Estimates for ideal, clean interfaces

Ni₃N(0001) [P6₃22] deposited on Al₅C₃N(0001) [P6₃/mmc] by ML-r²SCAN+rVV10 (remark: this method failed a lab check: work of separation) -> work of separation 2.33 J m⁻²
GeSb₂Te₄(0001) [R3̄m] deposited on ThCl₄(100) [I4₁/amd] by ML-r²SCAN+rVV10 -> work of separation 0.15 J m⁻²